1. cubic CdO2 (Pa-3): ML-r2SCAN meta-GGA formation energy per atom -0.62 eV/atom
2. tetragonal Ra2CoNbO6 (I4/mmm), migration of the Ra vacancy, ion charge: 2, path: the easiest: ML-r2SCAN+U on a learned potential's paths migration barrier 4.11 eV